Approximate values from a learned model for possibly hypothetical materials:

Task: estimate the ML-r²SCAN with HSE06 band edges result for N on the O site (N_O) in burnt lime (P6_3mc, No. 186) (remark: further charges may be stable).
Answer: charge-state transition level (0/1-) referenced to the VBM 2.6 eV

Q: What does ML-r2SCAN meta-GGA give for amorphous Si79Ta21 oxynitride with 5% N (remark: a learned potential made the glass)?
A: The estimated bandgap energy with band tails included is 3.3 eV.

Q: What does ML-r2SCAN meta-GGA give for LiPt4Cu2 (Pn-3m, No. 224)?
A: The formation enthalpy is -0.3 eV atom⁻¹.

Q: What does ML-r2SCAN meta-GGA give for Hf4InC3 (P63/mmc)?
A: The shear modulus G is 135 GPa.

Q: What does ML-r²SCAN+rVV10 with HSE06 band edges give for Sr on the Pb site (Sr_Pb) in lead monotelluride (Fm-3m, No. 225) (remark: further charges may be stable)?
A: The charge-state transition level (1+/0) referenced to the VBM is 0.0 eV.

Q: What does ML-r²SCAN+rVV10 give for amorphous MgO-La2O3-Ta2O5 (molar ratio 80.2:18:1.8) (remark: a learned potential made the glass)?
A: The formation energy E_f is -3.1 eV atom⁻¹.

Task: estimate the ML-r²SCAN+U result for SrLaZnSbO6 (P-1, No. 2) (remark: without LO-TO splitting).
Answer: highest optical phonon frequency at Γ 697 cm⁻¹

Q: What does ML-r²SCAN+rVV10 with HSE06 band edges give for the cubic TiN (100)/orthorhombic CaCl2 (010) contact (remark: this method failed a lab check)?
A: The n-type Schottky barrier height is 1.7 eV.

Q: What does ML-r2SCAN meta-GGA give for YMg11Cu (C2/m, No. 12)?
A: The bulk elastic modulus is 45 GPa.

Q: What does ML-r²SCAN with HSE06's shift give for amorphous Si0.73Al0.27O0.75N0.75 (remark: a learned potential made the glass; this method failed a lab check)?
A: The estimated Tauc band gap is 5.2 eV.

Q: What does ML-r²SCAN+rVV10 with HSE06 band edges give for the monoclinic Ba2Bi2O5 (10-1)/orthorhombic LaYO3 (110) interface?
A: The ΔE_v (film relative to the substrate) is 0.6 eV.

Task: estimate the ML-r2SCAN meta-GGA result for V2Fe2NiIrRh2 (I-4m2).
Answer: bulk elastic modulus 226 GPa

Task: estimate the ML-PBE0 result for barium difluoride (Fm-3m, No. 225) (remark: without LO-TO splitting).
Answer: highest optical phonon frequency at Γ 249 cm⁻¹

Task: estimate the ML-r2SCAN meta-GGA result for the (001) facet of LaZnGa6 (P4/mmm, No. 123).
Answer: surface energy γ 0.9 J/m²

Q: What does ML-r²SCAN on a learned potential's paths give for interstitial S (S_i) diffusion in Bi2S (P6_3/mmc, No. 194) (path: the easiest)?
A: The activation energy for migration is 0.5 eV.

Q: What does ML-r²SCAN+rVV10 with HSE06 band edges give for the cubic MgAl2O4 (100)/perovskite KMgH3 (100) interface?
A: The ΔE_v (film relative to the substrate) is -2.5 eV.